formula & symmetry & method & ion-clamped dielectric constant \\
\hline
Mg3Nb6S11 & P-3m1 & ML-r2SCAN & 10.9 \\